Learned estimates of DFT results for possibly hypothetical materials (not calculations):

crystal; system; method; remark; VBM depth below vacuum [eV]
fergusonite thulium niobate; (10-1) slab; ML-r2SCAN; 4f levels left out; 6.97